Crystal	Symmetry	Method	Im ε_inter at ħω = 1.5 eV
Mn₁₆Rh₅Ti₂Zn	P3m1	ML-r2SCAN	35.4
B5Ag2Sn	I4/mmm	ML-r2SCAN	18.7
Au₅Ir₆Mg	Cmmm	ML-r2SCAN	37.3
Hf₇NbZn₅Zr₂	P3̄m1	ML-r2SCAN	27.5
As₇Cu₆SiSr₃Y₅	I4/mmm	ML-r2SCAN	9.6
HfNSnZr	P6̄m2	ML-r2SCAN	19.1
PbInTe	R-3m	ML-r2SCAN	7.2
LaMnNi₂Pd	P4/nmm	ML-r2SCAN	27.2